Estimates from a network trained on simulations for known or invented materials (not simulated directly).

ML-r2SCAN+rVV10 shifted to the HSE06 gap gives Cd<sub>7</sub>K<sub>4</sub>Mg<sub>3</sub>Te<sub>14</sub>Zn<sub>2</sub> in #15 a photon energy at which the direct absorption coefficient reaches 1 μm⁻¹ of 2.31 eV.
ML-r2SCAN shifted to the HSE06 gap gives C<sub>2</sub>CsO<sub>6</sub>Y in #148 a photon energy at which the direct absorption coefficient reaches 1 μm⁻¹ of 6.94 eV.
ML-r2SCAN shifted to the HSE06 gap gives TaNb3Sb3AsRu4 in P-31c a photon energy at which the direct absorption coefficient reaches 1 μm⁻¹ of 1.41 eV.
ML-r2SCAN+U shifted to the HSE06 gap predicts that Ir<sub>2</sub>Nb<sub>2</sub>O<sub>24</sub>Tl<sub>5</sub>Y<sub>5</sub> in #1 has a photon energy at which the direct absorption coefficient reaches 1 μm⁻¹ of 1.35 eV.